According to ML-r2SCAN+rVV10, NaHg(CN)2I (Cmcm, no. 63) has a C44 of 4.5 GPa.